Surrogate-model predictions

Compound  Functional  Work of separation [J/m²]
titanium disilicide (001) (Cmcm) grown on cubic niobium carbide (100)  ML-estimated r²SCAN+rVV10  1.99
Co2Si-type dinickel germanide (100) grown on bct indium(110)  ML-estimated r²SCAN+rVV10  2.03